Estimates, from a fitted model

Columns: ML-estimated Debye characteristic temperature [K]; ML-estimated linear thermal expansion coefficient [10⁻⁶ K⁻¹]
barium aluminum niobate = 518, 9
Pb0.04Sn0.9Se0.1Te0.96 = 190, 19
NiS4Ti2 = 416, 14
SiAlSe = 293, 7.9
tetragonal PdBiIN (P4/nmm) = 146, 16
iridium osmium telluride Ir$_{0.837}$Os$_{0.093}$Te$_2$ = 212, 11
VHfMo = 282, 7.0
cubic palladium antimonide PdSb$_3$ (Im$\bar{3}$) = 210, 12
Ni0.15Mg0.85Pd1.25Sb (F-43m) = 244, 16
intermetallic V$_{0.1}$Ti$_{0.9}$ = 330, 10
V0.14Nb0.86 = 273, 7.7
hafnium gold germanide HfAuGe = 276, 11
ScNbTiVZr = 251, 8.0
trigonal NbTe$_{0.2}$O$_{0.8}$Se (P$\bar{3}$m1) = 224, 10
Ta4V3Fe = 307, 7.6
HfZrSe2Cl16 = 153, 30